The following values are all machine-learning estimates of the named functional's results, rather than calculations or measurements. Some random noise has been added.

Going by estimated HSE06, the neutral complex binding energy for the nearest-neighbour pair of the Ge vacancy and the Fe-on-Si substitution in SiGe (F-43m) should be 1.93 eV.
For reference, the estimated r2SCAN work of separation for Au(111) deposited over Mn at 0.58 monolayer coverage on V-ended SrVO3(001) (cubic perovskite structure) (remark: not checked against measurements) is about 1.86 J/m2.
The estimated HSE06 result for the binding energy of the nearest-neighbour pair of interstitial Mn and a single Cu interstitial in SiGe, ordered as zinc blende (the real alloy is random) (remark: all defects neutral) is 0.5 eV.
With exchange and correlation described by estimated r2SCAN, the relaxed film-substrate work of separation for Rh(111)/MgF2(101) (rutile structure) with a sheet density of 3.9e14 Al atoms per cm² between film and substrate (remark: not checked against measurements) is 0.5 J/m².
In the estimated HSE06 description of the Al_i defect paired with one B atom in place of a host Si atom at nearest-neighbour distance in SiGe (F-43m) (remark: all defects neutral), the binding energy is 1.6 eV.
When the Cl_i defect where Lu3Si5 meets Si(111) (remark: an idealized interface) is treated with estimated r2SCAN, the dopant segregation energy (best interface site relative to the semiconductor interior, negative if the interface is preferred) is -2.5 eV.
Applied to Sb at a site normally held by Si at the junction of ZrW2 and Si(001) (remark: an idealized interface), estimated r2SCAN gives the dopant segregation energy (positive if the dopant prefers the semiconductor interior to every interface site) as -1.55 eV.
The estimated r2SCAN number for the segregation energy (final minus initial energy as the dopant leaves the semiconductor interior for the best interface site) of the N-on-Ge substitution at the boundary between Ge(001) and a film of Pt3Si (remark: an idealized interface) is -0.7 eV.
As for one vanadium atom in an interstitial position placed at the amorphous SiO1.22N0.52-on-Si(001) interface (remark: an idealized interface; a learned potential made the glass), the interfacial segregation energy with estimated r2SCAN comes out at about 0.41 eV.
Modelling a pair of adjacent defects in wurtzite ZnO comprising vanadium on the Zn sublattice and an extra Au atom between lattice sites with estimated HSE06, one finds that the defect binding energy (pair and separate parts all uncharged, positive means bound) is 1.2 eV.
In the case of the Br_O substitutional defect and P on the Sn sublattice in adjacent positions in the SnO (P4/nmm) lattice (remark: all defects neutral), the pairwise binding energy from estimated HSE06 is 0.8 eV.
Applied to a single Na atom replacing Ge as a nearest neighbour of Sr substituting for Ge in Ge, estimated HSE06 gives the binding energy (separated minus paired, all defects neutral) as about 2.87 eV.
The estimated r2SCAN+rVV10 data give the relaxed interfacial work of separation for the Cu(001)/rutile-type RuO2(100) interface after the addition of H at 0.85 monolayer coverage (remark: this method has passed no lab check, and failed one on pairs that react) as 1.98 J/m2.
With exchange and correlation described by estimated r2SCAN, the energy of segregation (dopant at the optimal interface site minus dopant in the semiconductor) for a single Co interstitial at the Si(110) face beneath a layer of Re (remark: an idealized interface) is -2.7 eV.
The estimated r2SCAN number for the dopant segregation energy of a single S interstitial located at the Ge(111)/Ru boundary (remark: an idealized interface) is -2.39 eV.
System: F at an interstitial site added to a cluster of one In substituted next to a vacancy in silicon; functional: estimated HSE06; neutral-interstitial binding energy: 1.86 eV.
Within estimated r2SCAN, the dopant segregation energy (best interface site relative to the semiconductor interior, negative if the interface is preferred) for an interstitial Mn atom at the interface that SiGe(110) forms with Ta (bcc) (remark: an idealized interface) comes to about -2.19 eV.
For the relaxed work of separation (cost per unit area of detaching the film, with the impurity on the more favourable face) for Co(0001)/TaN-ended ε-Fe2N-type Ta2N(-12-11) with 4.9 atoms/nm² of B between film and substrate (remark: this method has passed no lab check, and failed one on pairs that react), the estimated r2SCAN+rVV10 value is about 4.21 J/m².
